Estimates from a network trained on simulations for known or invented materials.

ML-r2SCAN meta-GGA predicts that Tm₂SnS₅ [Imm2, orthorhombic] has an ε_elec from r2SCAN of 5.67. ML-HSE06 hybrid DFT gives Mn₄Si₃Ni₈GeO₂₄ [C2/m, monoclinic] an ion-clamped dielectric constant of 4.65. ML-PBEsol+U predicts that KRbTa₂As₄O₁₆ [Pmc2₁, orthorhombic] has an ion-clamped dielectric constant of 3.22. ML-HSE06, on the structure from r2SCAN+U predicts that Ti14NiPt10O48 [Pbcn] has an ε∞ (HSE06) of 6.77. ML-r2SCAN meta-GGA predicts that Mg₃Nb₆O₁₁ [P3̄m1, trigonal] has an ion-clamped dielectric constant of 7.01. ML-r2SCAN meta-GGA gives TmCuO₂ [P2/c, monoclinic] an ion-clamped dielectric constant of 5.01. ML-r2SCAN meta-GGA predicts that AgGaGeO₄ [I4̄, tetragonal] has an ion-clamped dielectric constant of 3.31. ML-r2SCAN meta-GGA predicts that CdRh2O4 [Fd-3m] has an ε_elec from r2SCAN of 7.33. ML-HSE06 hybrid DFT predicts that Ca2GdCrO5 [Ima2] has an ion-clamped dielectric constant of 3.95. ML-HSE06 hybrid DFT predicts that Al₂Ga₃Cu₃S₉ [P2₁, monoclinic] has an ion-clamped dielectric constant of 5.65. ML-r2SCAN meta-GGA gives SrSnAs₂ [C2/c, monoclinic] an ε_elec from r2SCAN of 10.4. ML-HSE06 hybrid DFT predicts that LuAlO3 [P63/mmc] has an ion-clamped dielectric constant of 3.42. ML-HSE06 hybrid DFT predicts that CsNiPdF₆ [C2, monoclinic] has an ion-clamped dielectric constant of 2.35. ML-HSE06 hybrid DFT gives LiEu2(CO2)Br3 [Fd-3m] an ion-clamped dielectric constant of 3.32. ML-r2SCANh predicts that KRb₈NbW₂S₁₅ [Pbcm, orthorhombic] has an ion-clamped dielectric constant of 3.56. ML-HSE06 hybrid DFT gives KZn(NO₂)₃ [R3, rhombohedral] an ion-clamped dielectric constant of 2.54.